| formula | space group | system | method | remark | result |
|---|---|---|---|---|---|
| SrMg2N2 | P-3m1 | oxygen-for-nitrogen substitution | ML-HSE | further charges may be stable | charge-state transition level (+/0) referenced to the VBM 3.0 eV |
| CaMg2Cl6 | C2/m | - | ML-HSE | - | predicted E_g 6.8 eV |
| Rh(111) on SnO2-ended BaSnO3(001) (cubic perovskite structure) | - | - | ML-r2SCAN+rVV10 | this method failed a lab check | ideal work of separation (W_sep) 2.0 J/m^2 |
| SrBi2O6 | P-31m | lithium-for-strontium substitution | ML-DD-RSH-CAM | further charges may be stable | charge-state transition level (0/-) referenced to the VBM 2.2 eV |
| RbB2F7 | C2 | - | ML-r²SCAN | - | high-frequency relative permittivity 1.9 |
| Ca2Pd3Ga4Si | P1 | - | ML-r²SCAN | - | ΔH_f -0.7 eV/atom |
| Ti3Al7 | I41/amd | (101) surface | ML-r²SCAN | - | surface energy γ 1.7 J/m^2 |
| Pr2SnO | P63/mmc | - | ML-HSE | 4f levels left out | predicted E_g 0.0 eV |